Estimated by a model fitted to DFT

an orthorhombic TaB (010)/orthorhombic KCuO2 (110) stack was studied in ML-estimated r2SCAN+rVV10 (remark: this method failed a lab check: work of separation), where its work of separation equals 4.66 J/m². R-3m CuAlO2(01-12) on Pbam PbZrO3(011) was studied in ML-estimated r2SCAN+rVV10, where its work of separation equals 0.86 J/m². Pm-3m TmAu(110) on Pmmn RuB2(110) was studied in ML-estimated r2SCAN+rVV10, where its work of separation equals 3.2 J/m². a cubic ScNiSb (110)/orthorhombic Sr2GeSe4 (010) stack was studied in ML-estimated r2SCAN+rVV10, where its work of separation equals 1.05 J/m². an orthorhombic NbB (010)/orthorhombic BiTaO4 (010) stack was studied in ML-estimated r2SCAN+rVV10 (remark: this method failed a lab check: work of separation), where its work of separation equals 1.88 J/m². a trigonal Er2O2Se (01-11)/cubic BaO (100) stack was studied in ML-estimated r2SCAN+rVV10, where its work of separation equals 0.73 J/m². Within ML-estimated r2SCAN+rVV10, the interface between Sc (0001) and RhSi (001) (remark: this method has passed no lab check, and failed one on pairs that react) is found to have a work of separation of 3.75 J/m². a trigonal ZrTe2 (0001)/orthorhombic SrSi6N8 (010) stack was studied in ML-estimated r2SCAN+rVV10 (remark: this method failed a lab check: work of separation), where its work of separation equals 0.26 J/m².